{"formula": "Mn2B2Au2S11", "sg": "P2/m, no. 10", "xc": "ML-DFT-r2SCAN", "transverse sound velocity [km s⁻¹]": 2.17}